# Properties predicted by machine learning for real and hypothetical materials (not simulated directly)

Formula, Symmetry, System, Theory, "Isotopically pure average lattice thermal conductivity at 300 K (r2SCAN, BTE) [W/m-K]"
TiCaO3, "P31m, #157", temperature: 300, ML-DFT (r2SCAN), 4.8